None of the values below was calculated or measured; each is a machine-learned estimate of what the named method would yield. Some random noise has been added.

As for the VN/Si(110) heterointerface hosting a single Ge atom replacing Si (remark: an idealized interface), the interface segregation energy (lowest-energy interface site minus semiconductor bulk site) with estimated r2SCAN meta-GGA comes out at about -0.07 eV.
The table lists the estimated HSE06 hybrid DFT sequential binding energy (energy with which the preformed neutral cluster holds one further neutral interstitial) for an interstitial Pd atom attached to the As3V complex in Si-I as 2.7 eV.
Applied to the W_i defect at the interface between Sc and Si(001) (remark: an idealized interface), estimated r2SCAN meta-GGA gives the minimum segregation energy (interface minus semiconductor interior, at the most favourable site) as -2.9 eV.
For the TaPt$_3$/Si(110) interface with substitutional Al on the Si site (remark: an idealized interface), the segregation energy (final minus initial energy as the dopant leaves the semiconductor interior for the best interface site) at the estimated r2SCAN meta-GGA level of theory is about -1.7 eV.
The value we adopt for the estimated r2SCAN meta-GGA work of separation after relaxation of TiAl(101)/CaO(001) with 8.8 Al atoms per square nanometre between film and substrate (remark: not checked against measurements) is 0.95 J/m^2.
Note that the estimated HSE06 hybrid DFT binding energy (positive if they attract) (between neutral defects) for the H_{i}-Si_{Ga} complex in GaAs is 0.8 eV.
